Zr7Ge16IrO48 in P1; ML-HSE06 hybrid DFT; formation energy: -2.16 eV per atom
a-Ge0.42Te0.22Se0.36; ML-r2SCAN meta-GGA (remark: a learned potential made the glass); static dielectric constant: 18.9